## Cu2GaSnGe (Amm2)
ML-r2SCAN meta-GGA results
shear modulus G: 31.7 GPa

## Fr₂Tl₃In₅S₁₀ (Pmn2₁, no. 31)
ML-r2SCAN meta-GGA results
shear modulus G: 12.6 GPa

## B3 LiCl
ML-r2SCAN meta-GGA results
shear modulus G: 8.8 GPa

## Hg₅As₂OSe (Cmc2₁, no. 36)
ML-r²SCAN+rVV10 results
shear modulus G: 11.1 GPa